Calculated results with some random noise added

{"formula": "diamond cubic silicon", "sg": "Fd-3m, No. 227", "case": "substitutional aluminum neighboring substitutional indium", "xc": "approximate DFT-HSE06", "pair binding energy (Al_Si[−1] + In_Si[0] ⇌ (Al_Si–In_Si)[−1], positive if bound) [eV]": 0.11}
{"formula": "2H-WSe2", "sg": "P63/mmc", "case": "Cl on Se's site next to a vacancy of W", "xc": "approximate DFT-HSE06", "pair binding energy (neutral defects, positive if bound) [eV]": 2.26}
{"formula": "rhombohedral lanthanum aluminum oxide", "sg": "R-3c, No. 167", "case": "substitutional magnesium impurity at the aluminum site neighboring an aluminum monovacancy", "xc": "approximate DFT-HSE06", "remark": "the host may rearrange around Mg_Al–v_Al(0)", "pair binding energy (neutral defects, positive if bound) [eV]": 1.57}
{"formula": "sapphire (aluminium oxide)", "case": "substitutional silicon impurity at the aluminum site neighboring a substitutional yttrium impurity at the aluminum site", "xc": "approximate DFT-HSE06", "pair binding energy (Si_Al[−1] + Y_Al[0] ⇌ (Si_Al–Y_Al)[−1], positive if bound) [eV]": 0.96}
{"formula": "wurtzite gallium(III) nitride", "case": "substitutional phosphorus impurity at the nitrogen site neighboring a gallium monovacancy", "xc": "approximate DFT-HSE06", "remark": "P_N–v_Ga can rearrange into a lower defect", "pair binding energy (P_N[0] + V_Ga[−3] ⇌ (P_N–V_Ga)[−3], positive if bound) [eV]": 1.15}
{"formula": "cuprite (dicopper oxide)", "case": "substitutional chlorine impurity at the oxygen site neighboring a substitutional chlorine impurity at the oxygen site", "xc": "approximate DFT-HSE06", "pair binding energy (Cl_O[+1] + Cl_O[+1] ⇌ (Cl_O–Cl_O)[+2], positive if bound) [eV]": -0.19}
{"formula": "wurtzite zinc(II) oxide", "sg": "P63mc, No. 186", "case": "substitutional nitrogen impurity at the oxygen site neighboring an interstitial hydrogen atom", "xc": "approximate DFT-HSE06", "remark": "N_O–H_i(+4) may not be converged; the host may rearrange around N_O(+3)", "pair binding energy (E_F at the VBM, positive if bound) [eV]": -0.84}
{"formula": "diamond-cubic germanium", "sg": "Fd-3m, No. 227", "case": "substitutional antimony neighboring an interstitial oxygen atom", "xc": "approximate DFT-HSE06", "pair binding energy (neutral defects, positive if bound) [eV]": 0.3}
{"formula": "HfZrO4", "sg": "Pc", "case": "Sr on Hf's site next to interstitial H, an ordered alloy", "xc": "approximate DFT-HSE06", "remark": "the host may rearrange around Sr_Hf–H_i(+2); the host may rearrange around Sr_Hf(+2)", "pair binding energy (Fermi level at the host's own trapped hole's level, positive if bound) [eV]": 0.24}
{"formula": "zinc-blende gallium(III) phosphide", "case": "substitutional silicon impurity at the gallium site neighboring a substitutional silicon impurity at the gallium site", "xc": "approximate DFT-HSE06", "pair binding energy (Si_Ga[+1] + Si_Ga[+1] + 2 e⁻ ⇌ (Si_Ga–Si_Ga)[0], positive if bound) [eV]": 0.18}
{"formula": "m-zirconium oxide", "case": "substitutional aluminum impurity at the zirconium site neighboring a substitutional aluminum impurity at the zirconium site", "xc": "approximate DFT-HSE06", "pair binding energy (Al_Zr[0] + Al_Zr[0] ⇌ (Al_Zr–Al_Zr)[0], positive if bound) [eV]": 1.5}
{"formula": "baddeleyite-type hafnium dioxide", "case": "substitutional silicon impurity at the hafnium site neighboring an interstitial lithium atom", "xc": "approximate DFT-HSE06", "pair binding energy (Si_Hf[0] + Li_i[+1] ⇌ (Si_Hf–Li_i)[+1], positive if bound) [eV]": 1.45}